Estimated by a model fitted to DFT

Compound  Method  W_sep [J/m²]
cubic GeTe(100) on PdSe2(001)  ML-predicted r²SCAN+rVV10  0.5
Ti2AlC(0001) on NbB(010)  ML-predicted r²SCAN+rVV10  4.1
CaHCl(001) on cubic ZnS(100)  ML-predicted r²SCAN+rVV10  0.5
trigonal Si3N4(10-10) on ZnF2(100)  ML-predicted r²SCAN+rVV10  3.4